Machine-learning estimates, not calculations

When the Be_i–Ca_Hf complex in monoclinic hafnium oxide (space group P2_1/c) is calculated with estimated DFT-HSE06, the binding energy for Fermi level at the conduction band minimum (positive means attraction) is 0 eV.
We ran ML-DFT-HSE06 on Ca on Al's site next to W on Al's site in wurtzite AlN (space group P63mc) and found that its binding energy for neutral defects (positive means attraction) is 3.59 eV.